Estimates from a network trained on simulations (not first-principles results)

According to ML-r²SCAN, a (1 1 0)-oriented surface of Rb3SiS3 (C2/m) has an IP of 3.27 eV.
According to ML-r2SCAN+rVV10, a (1 1 0)-oriented surface of ZnS (F-43m) has an IP of 6.32 eV.
According to ML-r²SCAN, a (0 1 0)-oriented surface of Mg2TeSe (Pnma) has an IP of 5.90 eV.
At the ML-r²SCAN level, a (0 1 0)-oriented surface of Gd3YPa12O36 (Cm) shows an IP of 6.12 eV.